ML-r2SCAN+rVV10 predicts that melt-quenched amorphous Zn7Si12Se81 (remark: a learned potential made the glass) has a formation energy of -0.18 eV/atom.
ML-r2SCAN+rVV10 gives orthorhombic BaCO3(100)/orthorhombic CaSO4(100) (remark: this method failed a lab check) a work of separation of 0.72 J/m².
ML-HSE gives an O monovacancy in Li2GdSiO3N (Cm) (remark: further charges may be stable) a transition level above valence band (+1/0) of 2.34 eV.
ML-r2SCAN+rVV10 with HSE06 band edges gives Fm-3m AgBr(100) on P21/c La2Si2O7(001) a valence offset (film less substrate) of 1.89 eV.